Q: What does ML-r2SCAN meta-GGA give for Fe5Cu4Sc2 (space group Fmmm)?
A: The resistivity times mean free path is 17.9 ×10⁻¹⁶ Ω m².

Q: What does ML-r2SCAN meta-GGA give for VMnAg2 (space group Cmm2)?
A: The resistivity times mean free path along best axis is 11.5 ×10⁻¹⁶ Ω m².

Task: estimate the ML-r2SCAN+U+rVV10 result for Rb3Pb2Br2I5 (space group I4/mmm).
Answer: hole mass (along c) 3.4 m_e

Q: What does ML-HSE06 hybrid DFT give for Rh4AlCsS8 (space group F-43m)?
A: The magnetic moment is 0.000 μB/atom.

Task: estimate the ML-r2SCAN meta-GGA result for a neutral P vacancy in NaSrP (space group I41/acd) (P-rich).
Answer: unrelaxed formation energy 3.86 eV

Task: estimate the ML-HSEsol result for Zn5CaO8 (space group F-43m).
Answer: volume 11.3 Å³/atom

Task: estimate the ML-r2SCAN meta-GGA result for RhAlO3 (space group R-3).
Answer: vibrational free energy (600 K) 4 meV/atom

Q: What does ML-r2SCAN meta-GGA give for ZnNi16La2 (space group R3m)?
A: The interband ε2 (2 eV) is 22.7.

Q: What does ML-r2SCAN+rVV10 give for Ta(110) on Pt2Si(101) (ThH2 structure) (remark: this method failed a lab check)?
A: The contact angle is 64 degrees.

Q: What does ML-r2SCAN + SOC give for ZnSNCl2F (space group P-1)?
A: The valence spin splitting coefficient α is 0.0000 eV Å.

Q: What does ML-r2SCAN meta-GGA give for GaV4BrN2 (space group P3)?
A: The plasmonic quality −ε1/ε2 at 633 nm is 0.04.

Task: estimate the ML-r2SCAN+U result for the aluminum titanate(001) surface (space group Cmcm) (from the bulk band edges).
Answer: electron affinity 3.18 eV

Q: What does ML-r2SCAN meta-GGA give for Ti3C2O2 (space group R-3m)?
A: The resistivity times mean free path along worst axis is 216 ×10⁻¹⁶ Ω m².

Q: What does ML-HSE06 + SOC give for the InAs1−xPx (x = 0.5)–GaAs1−xSbx (x = 0.5) heterointerface on Si(001)?
A: The predicted first layer's gap is 0.61 eV.

Q: What does ML-HSE06 + SOC give for the InxGa1−xAs (x = 0.125)–In0.0625Al0.8125Ga0.125As heterointerface on Si(001)?
A: The predicted first layer's gap is 0.97 eV.

Task: estimate the ML-r2SCAN meta-GGA result for Zn9IrRh2 (space group P-1).
Answer: permittivity at 633 nm (ε2) 18.0